Machine-learning estimates, not calculations

β-silicon nitride [P6_3/m, #176], vacant Si site neighboring a S atom occupying a N lattice site | ML-predicted HSE06 | complex binding energy ((S_{N}–Va_{Si})^× formed from S_{N}^• + Va_{Si}′, isolated defects minus complex): 4.05 eV
HfO2 [Pca21], C on O's site next to Ca on Hf's site | ML-estimated HSE06 | complex binding energy (neutral defects, isolated defects minus complex): 5.06 eV